Machine-learning estimates for known or invented materials (not simulated directly)

ML-r2SCAN run on CeRh2Sb2 (space group P4/nmm, no. 129), (100)-oriented surface finished: CO adsorption energy using the regularized-restored SCAN (r²SCAN) functional = -1.82 eV
ML-PBEsol run on SrPd4As2 (space group P42/mnm, no. 136), (110)-oriented surface finished: workfunction = 3.92 eV
ML-r2SCAN+U run on Sr3YV2Co2O13 (space group P-1) finished: valence-band hole effective mass = 2.73 m_e
ML-HSE06 run on C-type Lu2O3, F-for-O substitution (F_O) (remark: further charges may be stable) finished: charge-state transition level (+/0) referenced to the VBM = 5.01 eV
ML-r2SCAN+rVV10 run on a-TiAlCaOx (Ti:Al:Ca = 36:34:30) (remark: a learned potential made the glass) finished: material density = 3.31 g/cm^3
ML-r2SCAN+U+rVV10 run on GdVO3 (space group Pc, no. 7), (001)-oriented surface finished: specific surface energy = 1.73 J/m²
ML-DD-RSH-CAM run on Tl2SeO3 (space group P62, no. 171), interstitial O (O_i) (remark: further charges may be stable) finished: acceptor ionization energy (0/-) = 2.15 eV
ML-HSE06 run on Al13TiO7N9 (space group Pm, no. 6), (001)-oriented surface, from the bulk band edges finished: ionisation energy = 4.83 eV
ML-r2SCAN run on amorphous Ti48Ta32Sc20 oxynitride with 18% N (remark: a learned potential made the glass) finished: energy of formation = -2.55 eV/atom
ML-r2SCAN+rVV10 run on Ag3SbTe2S2 (space group C2, no. 5), (100)-oriented surface, from the bulk band edges finished: ionisation energy = 5.27 eV
ML-r2SCAN+rVV10 run on Ti3O3N2 (space group Cmcm, no. 63), (110)-oriented surface finished: ionisation energy = 6.27 eV
an ML model of a dielectric-dependent hybrid+SOC run on β-Al0.5Ga1.5O3/β-Al0.5In0.25Ga1.25O3 on β-Al0.25Ga1.75O3(010) (remark: this method failed a lab check) finished: CBO (second layer relative to the first layer) = -0.28 eV
ML-HSE06 run on Ni3Am2O7 (space group I4/mmm, no. 139) finished: estimated band gap = 0.00 eV
ML-r2SCAN run on ScInWO6 (space group Cmce, no. 64) finished: static k value = 29.5
ML-r2SCAN run on Sr3LuGa9Ni (space group P4/mmm, no. 123) finished: elastic shear modulus = 34.8 GPa
ML-r2SCAN with hybrid band edges run on a-Si0.7Al0.3O1.85 on 1L-MoS2 (remark: a learned potential made the glass; this method failed a lab check) finished: electron injection barrier = 2.85 eV
ML-r2SCAN with HSE06 band edges run on Ca2PbF6 (space group I4/mmm, no. 139), Nb-for-Pb substitution (Nb_Pb), in the growth that favours it most (remark: further charges may be stable) finished: defect formation energy E^f for a mid-gap Fermi level = 1.36 eV
ML-r2SCAN run on CsTlSO4 (space group Cmcm) finished: ΔEf = -1.71 eV/atom
ML-r2SCAN+rVV10 run on amorphous Zr35Co29Sr22Hf14 oxide (remark: a learned potential made the glass) finished: E = 99 GPa
ML-r2SCAN+rVV10 run on Ag5Y (space group P-62m) finished: ΔEf = -0.17 eV/atom
ML-r2SCAN run on TlCoTiS3 (space group P21/m), neutral Ti vacancy, Ti-rich finished: defect formation enthalpy ΔHf = 5.08 eV
ML-HSE06 run on Ga(MoO4)F (space group P-1, no. 2), (001)-oriented surface, from the bulk band edges finished: ionisation energy = 10.19 eV
ML-HSE06 run on LiGeVO5 (space group C2/c) finished: estimated band gap = 3.36 eV
ML-r2SCAN+U run on K2SrV2O7 (space group P21/c, no. 14) finished: bulk modulus B0 = 41.3 GPa